# Properties predicted by machine learning for real and hypothetical materials (not first-principles results)

We ran ML-r²SCAN+rVV10 on AuSbF10 in P-1, #2 and found that its energy of the next conduction band above the lowest one is 0.20 eV. We ran ML-r2SCAN on RhMg5 in Cmmm, #65 and found that its interband ε2 averaged over 800–2500 nm is 35.7. We ran ML-HSE06+SOC on Ga0.4375In0.5625As/Al0.75Ga0.25As0.5625Sb0.4375, coherently strained to (001)-oriented InP and found that its estimated band gap of Al0.75Ga0.25As0.5625Sb0.4375 is 1.55 eV. We ran ML-r2SCAN on Li2CaSiS4 in I-42m and found that its dimensionless Fröhlich hole–phonon coupling constant is 2.21. We ran ML-r2SCAN on CaBe(PO4)F in Cc, #9 and found that its zero-point energy is 94 meV atom⁻¹. When CuAs2F12 in P-1, #2 is calculated with ML-r²SCAN+rVV10, the energy of the next same-spin conduction band above the lowest conduction band is 2.95 eV. We ran ML-r2SCAN on Pt8CoPd2 in Immm, #71 and found that its cohesion energy calculated with SO coupling is 4.95 eV atom⁻¹. We ran ML-r2SCAN on the (101) facet of Li2CrO4 in Pnma, #62 and found that its energy of filled surface states above the top of the valence band is 0.439 eV.